The numbers that follow are not calculations or measurements: all are machine-learned estimates of what the specified method would give. Some random noise has been added.

For the Cr_i defect in the interfacial region of Sc/Si(001) (remark: an idealized interface), the interfacial segregation energy at the estimated r2SCAN level of theory is -2.04 eV.
Going by estimated r2SCAN, the best-site segregation energy for the TiPdGe/SiGe(001) heterointerface hosting one B atom in an interstitial position (remark: an idealized interface) should be about -3.15 eV.
For an extra Mo atom between lattice sites sitting between the Ti3Ir film and the Si(110) surface (remark: an idealized interface), the estimated r2SCAN dopant segregation energy is about -2.2 eV.
Applied to B substituting for Si sitting between the WB2 film and the Si(111) surface (remark: an idealized interface), estimated r2SCAN gives the dopant segregation energy (best interface site relative to the semiconductor interior, negative if the interface is preferred) as about -0.1 eV.
Estimated r2SCAN puts the interface segregation energy (lowest-energy interface site minus semiconductor bulk site) for the Hf interstitial at the Zr3Cu4Si2/Si(110) interface (remark: an idealized interface) at about -2.04 eV.
Property: minimum segregation energy (interface minus semiconductor interior, at the most favourable site); system: N at an interstitial site at an interface site in the ZrGe2 (C49)/Ge(001) stack (remark: an idealized interface); estimated r2SCAN value: -3.1 eV.
Going by estimated r2SCAN, the segregation energy (dopant energy at the best interface site minus that inside the semiconductor) for NiGe (MnP type) on Si(110) with substitutional Be at the interface (remark: an idealized interface) should be -1.8 eV.
According to estimated r2SCAN, the dopant segregation energy (best interface site relative to the semiconductor interior, negative if the interface is preferred) for substitutional Al on the Ge site at an interface site in the La/Ge(001) stack (remark: an idealized interface) equals -0.8 eV.
The estimated r2SCAN result for the segregation energy (final minus initial energy as the dopant leaves the semiconductor interior for the best interface site) of an interface between ScGa2 and SiGe(001) containing an interstitial Li atom (remark: an idealized interface) is -0.7 eV.
The estimated r2SCAN value of the energy of segregation (dopant at the optimal interface site minus dopant in the semiconductor) for C on the Si sublattice at the interface of Mo3Ge on Si(111) (remark: an idealized interface) is -0.01 eV.
The interface segregation energy (referenced to the dopant inside the semiconductor, negative if the best interface site attracts it) obtained with estimated r2SCAN for an interface between amorphous SiO1.22N0.52 and Si(001) containing vanadium at an interstitial site (remark: an idealized interface; a learned potential made the glass) is 0.00 eV.
